At the ML-DFT (r2SCAN) level, Sr2Pd6MnGa (R-3m, rhombohedral) shows a daylight transmission at 10 nm thickness of 24 %.

According to ML-r2SCAN+U, CuNiO2 (I2_13, cubic) has an energy of the lowest non-ferromagnetic order relative to the ferromagnetic state of -65 meV per magnetic atom.

At the ML-r2SCAN+rVV10 level, the L10 MnPt(001)/Td-WTe2(001) interface shows an interfacial contact potential of 0.0 eV.

At the ML-DFT (r2SCAN) level, Bi4MnRh5 (P4/mmm) shows a wavelength of the dip in reflectivity of 494 nm.

At the ML-DFT (r2SCAN) level, Y2IrCu (Amm2, orthorhombic) shows a colour parameter L* of 78.

According to ML-r2SCAN shifted to the HSE06 gap, LaNaSbF (P4/nmm) has a birefringence at 589 nm of 0.6.

According to ML-r2SCAN+rVV10, K4EuSi2Se6 (C2, monoclinic) has a ρ_calc of 3.6 g/cm3.

At the ML-DFT (r2SCAN) level, Np(ClH4)3 (Fm-3c, cubic) shows a predicted band gap with SOC of 1.5 eV.

According to ML-DFT (r2SCAN), Ca4RuPd2 (Pbam, orthorhombic) has a R at λ = 450 nm of 49 %.

According to ML-DFT (r2SCAN), Zr2BP (P6_3/mmc, hexagonal) has a cohesive energy of 6.4 eV/atom.

According to ML-r2SCAN+rVV10, CsYbSe2 (P6_3/mmc, hexagonal) has a Poisson's ratio ν of 0.26.

At the ML-r2SCAN+rVV10 level, diyttrium dioxide sulfide (Immm, orthorhombic) (absolute temperature 300 K) shows a lattice thermal diffusivity (D_lat) of 7 mm²/s.